Crystal & Symmetry & Functional & Shear modulus [GPa] \\
\hline
CeNb₃ZnAg₃Pd & No. 160 & ML-r²SCAN & 38.5 \\
CsKSi₂S₅ & No. 2 & ML-r²SCAN+rVV10 & 7.9 \\